Sr2PdTiO6 (P21/c) by ML-DFT (r2SCAN) => hole eff. mass 3.13 m_0
tetragonal K₂₀Ti₄In₃Cl₃₈ (I4/mmm) by ML-r2SCAN+U => hole eff. mass 13.0 m_0
triclinic C₁₆H₁₅CaClY₂O₂Te (P1̄) by ML-r2SCAN+rVV10 => hole eff. mass 5.7 m_0
tetragonal Na₄Ti₃Zn₃Ir₂O₁₄ (I4̄2m) by ML-DFT (r2SCAN) => hole eff. mass 3.6 m_0
triclinic Sb₃AuS₅O (P1̄) by ML-r2SCAN+rVV10 => hole eff. mass 1.06 m_0
rhombohedral SrTi(AsO₃)₂ (R3̄) by ML-DFT (r2SCAN) => hole eff. mass 2.41 m_0
triclinic AlCd₂Ga₂FeO₈ (P1) by ML-r2SCAN+U => hole eff. mass 6.3 m_0
monoclinic RaGdSi₄N₇ (C2/c) by ML-DFT (r2SCAN) => hole eff. mass 2.03 m_0
PbBi6PtI12 (R-3) by ML-r2SCAN+rVV10 => hole eff. mass 1.74 m_0
C3H8CuW2O6 (P212121) by ML-r2SCAN+rVV10 => hole eff. mass 9.9 m_0
C10H9I3N2 (P-1) by ML-r2SCAN+rVV10 => hole eff. mass 3.4 m_0
tetragonal Fr₂RuBr₂Cl₄ (I4/mmm) by ML-r2SCAN+rVV10 => hole eff. mass 4.5 m_0
monoclinic Na₂LaAcTe₄ (P2/m) by ML-r2SCAN+rVV10 => hole eff. mass 0.98 m_0
rhombohedral AgLaTe₂ (R3̄m) by ML-r2SCAN+rVV10 => hole eff. mass 0.49 m_0
WSb2O6 (P-1) by ML-DFT (r2SCAN) => hole eff. mass 1.92 m_0
triclinic C₂₀H₁₄Cl₆Hg₃Co₄ (P1̄) by ML-r2SCAN+rVV10 => hole eff. mass 10.8 m_0
triclinic Co₂FeTc₃(PO₄)₆ (P1) by ML-r2SCAN+U => hole eff. mass 12.5 m_0
Sr7NiSn8O24 (Pm) by ML-DFT (r2SCAN) => hole eff. mass 3.4 m_0
trigonal KBiMgBr₆ (P312) by ML-r2SCAN+rVV10 => hole eff. mass 7.3 m_0
monoclinic La₂Sc₄O₉ (C2/m) by ML-DFT (r2SCAN) => hole eff. mass 3.8 m_0
tetragonal Be₂ZnN₂ (I4/mmm) by ML-DFT (r2SCAN) => hole eff. mass 0.84 m_0
monoclinic BaCaGaF₇ (P2₁/m) by ML-DFT (r2SCAN) => hole eff. mass 14.6 m_0
triclinic P₄O₇Se (P1̄) by ML-DFT (r2SCAN) => hole eff. mass 2.88 m_0
monoclinic SrCr₂(SeO₃)₄ (P2/m) by ML-r2SCAN+U => hole eff. mass 8.4 m_0
triclinic O₁₃H₁₈Al₈ (P1̄) by ML-r2SCAN+rVV10 => hole eff. mass 5.1 m_0
orthorhombic BaBiS₃ (P2₁2₁2₁) by ML-r2SCAN+rVV10 => hole eff. mass 1.62 m_0
trigonal Zn₃Zr₂TiN₆ (P31m) by ML-DFT (r2SCAN) => hole eff. mass 0.77 m_0
Tl4GeS4 (P21/c) by ML-r2SCAN+rVV10 => hole eff. mass 1.36 m_0
K3Tb(AsO4)2 (P21/m) by ML-DFT (r2SCAN) => hole eff. mass 9.6 m_0
monoclinic Lu₂MnZrO₆ (P2₁/c) by ML-r2SCAN+U => hole eff. mass 8.9 m_0
C9H13ClNO2P (P-1) by ML-r2SCAN+rVV10 => hole eff. mass 11.6 m_0
monoclinic Li₅FeSi₂O₈ (C2) by ML-r2SCAN+U => hole eff. mass 10.7 m_0